Estimates, from a fitted model

For each compound: ML-estimated highest Γ-point phonon frequency [cm⁻¹]; ML-estimated polycrystalline bulk modulus [gigapascals]; ML-estimated melting point [kelvin]
KBaCO₃F 1428, 44.7, 1297
CuS₂Cl 429, 30.0, 534
Ba₇SrCuTeO₁₂ 628, 88, 1805
La0.5Bi0.59Mn0.5Fe0.41O3.09 667, 119, 1569
TiN₀.₉₂₁₂C₀.₀₅₈₈ 623, 303, 3096
Sr2Sm2Ge4H2CO16 1678, 89, 1398
tetragonal PdMnDyO₆ (P4₂nm) 729, 169, 1651
Ba₇Nb₂Ni₃Se₃O₂₄ 860, 93, 1678